Crystal  Theory  Remark  Predicted Tauc-plot optical bandgap [eV]
Hf-Lu-O-N glass (cation ratio Hf:Lu = 87:13, N/(N+O) = 0.17)  ML-r2SCAN with HSE06's shift  a learned potential made the glass; this method failed a lab check  4.0
Ba–P–Te glass (38 at.% Ba, 40 at.% P and 22 at.% Te)  ML-r2SCAN with HSE06's shift  a learned potential made the glass; this method failed a lab check  1.8
amorphous Al65La22Hf13 oxynitride with 32% N  ML-r2SCAN with HSE06's shift  a learned potential made the glass; this method failed a lab check  4.2
La$_{0.63}$K$_{0.2}$Al$_{0.11}$Si$_{0.06}$O$_{x}$ glass  ML-r2SCAN with HSE06's shift  a learned potential made the glass; this method failed a lab check  4.9
amorphous Sb48S38P14  ML-r2SCAN with HSE06's shift  a learned potential made the glass; this method failed a lab check  0.8
amorphous Cr67Al33 oxide  ML-r2SCAN with HSE06's shift  a learned potential made the glass; this method failed a lab check  3.8
amorphous Y31Ba28Si23La18 oxynitride with 38% N  ML-r2SCAN with HSE06's shift  a learned potential made the glass; this method failed a lab check  3.2
Al$_{0.66}$B$_{0.26}$Mg$_{0.08}$O$_{x}$ glass  ML-r2SCAN with HSE06's shift  a learned potential made the glass; this method failed a lab check  6.0
Ti$_{0.43}$Al$_{0.38}$Nb$_{0.19}$O$_{x}$ glass  ML-r2SCAN with HSE06's shift  a learned potential made the glass; this method failed a lab check  4.2
Ge–As–Te–S glass (21 at.% Ge, 28 at.% As, 28 at.% Te and 23 at.% S)  ML-r2SCAN with HSE06's shift  a learned potential made the glass; this method failed a lab check  0.9
Te–Se glass (24 at.% Te and 76 at.% Se)  ML-r2SCAN with HSE06's shift  a learned potential made the glass; this method failed a lab check  1.0
Si-Hf-O-N glass (cation ratio Si:Hf = 97:3, N/(N+O) = 0.4)  ML-r2SCAN with HSE06's shift  a learned potential made the glass; this method failed a lab check  4.8
Si-Zr-O-N glass (cation ratio Si:Zr = 89:11, N/(N+O) = 0.33)  ML-r2SCAN with HSE06's shift  a learned potential made the glass; this method failed a lab check  4.2
Al$_{0.74}$B$_{0.1}$Zn$_{0.11}$Ba$_{0.05}$O$_{x}$ glass  ML-r2SCAN with HSE06's shift  a learned potential made the glass; this method failed a lab check  5.1
amorphous Al58Fe34Si8 oxide  ML-r2SCAN with HSE06's shift  a learned potential made the glass; this method failed a lab check  4.2
Hf-Zr-O-N glass (cation ratio Hf:Zr = 79:21, N/(N+O) = 0.73)  ML-r2SCAN with HSE06's shift  a learned potential made the glass; this method failed a lab check  2.8